## NbS (Pnma)
ML-vdW-DF3-opt2 results
E$_{f}$: -1.11 eV/atom

## a-Si$_{0.92}$Mg$_{0.08}$O$_{0.52}$N$_{0.93}$
ML-r2SCAN+rVV10 results
remark: a learned potential made the glass
per-atom formation energy: -1.67 eV/atom

## HgGa$_{4}$As$_{4}$Se (R3m), $\mathrm{La_{Hg}}$
ML-HSE06 results
remark: further charges may be stable
(1+/0) level relative to the valence band maximum: 0.96 eV

## Sr8Ga2P (C2/m)
ML-r2SCAN results
elastic shear modulus: 11.4 GPa

## a-Na$_{0.59}$Al$_{0.41}$O$_{0.5}$N$_{0.27}$
ML-r2SCAN results
remark: a learned potential made the glass
dielectric constant κ (static): 9.0

## a-As$_{40}$Se$_{60}$
ML-HSE06 results
remark: a learned potential made the glass
estimated band gap E$_{g}$ excluding band-tail states: 2.19 eV

## Co10S6O9 (P3)
ML-HSE06 results
E$_{f}$: -0.93 eV/atom

## ordered Hg$_{0.5}$Zn$_{0.5}$S (P-4m2), $\mathrm{F_{S}}$, in the growth regime where the defect forms most readily
ML-r2SCAN with HSE06 band edges results
remark: further charges may be stable
defect formation enthalpy with the Fermi energy at midgap: 0.62 eV